Surrogate-model predictions

We ran ML-r2SCAN+rVV10 on Pd3Sn (100)/WS2 (0001) (remark: this method failed a lab check: work of separation) and found that its work of separation is 1.37 J/m².
We ran ML-r2SCAN+rVV10 on Fm-3m ThO2(110) on Fm-3m CdF2(110) and found that its work of separation is 2.23 J/m².